ML estimates for real and hypothetical materials (not calculations):

With ML-r2SCAN+rVV10, we obtain for amorphous Hf96Y4 oxide (remark: a learned potential made the glass) a mass density ρm of 9.37 g/cc. With ML-DFT (r2SCAN), we obtain for amorphous W64Cu27Si9 (remark: a learned potential made the glass) a mass density ρm of 15.61 g/cc. With ML-HSE06+SOC, we obtain for the SiGe (21.875% Ge)/AlGaAs (6.25% Al) interface, pseudomorphic on Si0.75Ge0.25(001) (remark: this method failed a lab check) a conduction-band offset (Al0.0625Ga0.9375As minus Si0.78125Ge0.21875) of 0.36 eV. With ML-r2SCAN+rVV10, we obtain for Au2S (100) (space group Pn-3m) a γ_surf of 0.71 J/m^2. With ML-r2SCAN+rVV10 with HSE06 band edges, we obtain for the fluorite-type dysprosium dihydride (111)/cubic hafnium oxide (111) interface (remark: this method failed a lab check; 4f levels left out) an n-type SBH of 0.90 eV. Calculations on Zr2MnIn (space group P4/mmm) with ML-DFT (r2SCAN) yield an enthalpy of formation of -0.22 eV per atom. With ML-DFT (r2SCAN), we obtain for TaTiFe6B (space group P-3m1) a Drude plasma energy ħΩ_p of 2.84 eV. With ML-DFT (r2SCAN), we obtain for MgZn3P2Pd8Rh (space group Cm) a predicted bandgap of 0.00 eV.